Approximate values: calculated results with some random noise added.

In approximate hybrid DFT (HSE06), the binding energy of the complex for neutral defects (> 0 is attractive) associated with the N<sub>O</sub>–Hf<sub>In</sub> complex in bixbyite In<sub>2</sub>O<sub>3</sub> is about 1.54 eV.
Checked the approximate hybrid DFT (HSE06) binding energy of the complex for neutral defects (> 0 is attractive) for the P<sub>Si</sub>–P<sub>Si</sub> complex in diamond cubic Si (Fd-3m) and got about 0.1 eV.
Within approximate hybrid DFT (HSE06), the binding energy of the complex for neutral defects (> 0 is attractive) for the Y<sub>Hf</sub>–F<sub>O</sub> complex in o-HfO<sub>2</sub> (Pca2<sub>1</sub>) comes to about 5.43 eV.
For the binding energy of the complex for neutral defects (> 0 is attractive) for the W<sub>Hf</sub>–Ba<sub>Hf</sub> complex in baddeleyite-type HfO<sub>2</sub> (remark: the host may rearrange around Ba_Hf(0)), the approximate hybrid DFT (HSE06) value is 4.73 eV.
The short answer is that the approximate hybrid DFT (HSE06) binding energy of the complex for neutral defects (> 0 is attractive) for the V<sub>Ga</sub>–As<sub>Ga</sub> complex in ZB GaAs (remark: As_Ga–v_Ga can rearrange into a lower defect; v_Ga can rearrange into a lower defect) is about 2.5 eV.
Q: What is the approximate hybrid DFT (HSE06) binding energy of the complex for neutral defects (> 0 is attractive) for Mg on Si's site next to interstitial O in beta-Si3N4 (P63/m) (remark: Mg_Si–O_i(0) can rearrange into a lower defect; Mg_Si–O_i can rearrange into a lower defect)? A: 1.90 eV.
For a system consisting of the V<sub>Si</sub>–V<sub>C</sub> complex in 3C-SiC (F-43m) (remark: v_Si can rearrange into a lower defect), the approximate hybrid DFT (HSE06) binding energy of the complex for neutral defects (> 0 is attractive) is 4.35 eV.
System: the H<sub>i</sub>–V<sub>Al</sub> complex in alpha-Al<sub>2</sub>O<sub>3</sub> (R-3c) (remark: v_Al can rearrange into a lower defect); functional: approximate hybrid DFT (HSE06); binding energy of the complex for neutral defects (> 0 is attractive): 7.3 eV.
For the Zn<sub>Al</sub>–Ga<sub>Al</sub> complex in α-Al<sub>2</sub>O<sub>3</sub>, approximate hybrid DFT (HSE06) gives the binding energy of the complex for neutral defects (> 0 is attractive) as 0.0 eV.
The short answer is that the approximate hybrid DFT (HSE06) binding energy of the complex for neutral defects (> 0 is attractive) for the V<sub>Si</sub>–Se<sub>Si</sub> complex in diamond cubic Si (Fd-3m) is 2.53 eV.
For the binding energy of the complex for neutral defects (> 0 is attractive) of the Ti<sub>In</sub>–Ge<sub>In</sub> complex in bixbyite In<sub>2</sub>O<sub>3</sub>, approximate hybrid DFT (HSE06) yields -0.2 eV.
The approximate hybrid DFT (HSE06) result for the binding energy of the complex for neutral defects (> 0 is attractive) of the V<sub>O</sub>–Na<sub>Zn</sub> complex in wurtzite ZnO (P6<sub>3</sub>mc) (remark: a level of Na_Zn may be missing) is about 1.73 eV.
Modelling the Ga<sub>Si</sub>–B<sub>Si</sub> complex in quartz (SiO<sub>2</sub>) (P3<sub>2</sub>21) (remark: the host may rearrange around B_Si–Ga_Si(0)) with approximate hybrid DFT (HSE06), one finds that the binding energy of the complex for neutral defects (> 0 is attractive) is 1.0 eV.
Entry for the Zr<sub>Y</sub>–Si<sub>Y</sub> complex in cubic Y<sub>2</sub>O<sub>3</sub>: approximate hybrid DFT (HSE06) binding energy of the complex for neutral defects (> 0 is attractive) = about 1.38 eV.
For reference, the approximate hybrid DFT (HSE06) binding energy of the complex for neutral defects (> 0 is attractive) for La on Hf's site next to Zr on Hf's site in HfO2 (Pca21) is -0.2 eV.
Using approximate hybrid DFT (HSE06), we find that the binding energy of the complex for neutral defects (> 0 is attractive) for the Al<sub>Zn</sub>–Ag<sub>Zn</sub> complex in cubic ZnS is about 2.86 eV.
In approximate hybrid DFT (HSE06), the binding energy of the complex for neutral defects (> 0 is attractive) associated with Au on Si's site next to Sn on Si's site in diamond cubic Si (Fd-3m) is 0.58 eV.
